Surrogate-model predictions

## Im-3m Mo(100) deposited on Fm-3m Cu(111)
ML-estimated r²SCAN+rVV10 results
work of separation: 3.7 J/m²

## Mo2C(110)–Ti(0001) interface
ML-estimated r²SCAN+rVV10 results
remark: this method has passed no lab check, and failed one on pairs that react
work of separation: 5.2 J/m²